Estimates, from a fitted model

# ML-estimated transverse acoustic velocity [m/s]; ML-estimated melting point [K]; ML-estimated formation enthalpy [eV per atom]; ML-estimated hardness [gigapascals]
Cd0.05Al0.98Sb0.95Te0.02: 2550 1201 -0.25 3.71
Fe11TbTi: 3052 1550 -0.08 6.6
KSm2SbO6: 3050 2154 -2.9 6.0
Ge7Nd3Sc3: 2793 1741 -0.9 4.33
C2GeHf3: 3283 2913 -1.0 4.68
GeNi7: 2993 1507 -0.15 3.32
Ba0.92Zr4Sb8.06Sn3.94: 2388 1420 -0.61 3.90
AsCrTe3: 1705 923 -0.22 1.85
BaCrSb4Zn2: 1970 1060 -0.39 3.04
CoMoZr: 2499 1692 -0.22 8.1
Ba2ZnInN3: 2509 1319 -0.52 4.61
K8Zn12.9Cu5.1Sb28: 1901 835 -0.24 2.37
Al4C5SiTi3: 5949 2167 -0.61 10.3
GeO4: 2393 500 -0.8 3.19
Ni3S: 2723 1232 -0.30 3.62
Sr2Ca10Zn3As6P4: 3153 1611 -1.2 4.22